# Machine-learning estimates for possibly hypothetical materials

ML-r2SCAN run on VSb(SO3)4 (space group P21/c, monoclinic) finished: hole mass = 14 m_e
an ML model of a dielectric-dependent hybrid + spin-orbit coupling run on KNb0.75Sb0.25O3/KTaO3 heterojunction (substrate: KTaO3(001)) (remark: this method failed a lab check) finished: hole barrier from the first layer into the second = 0.0 eV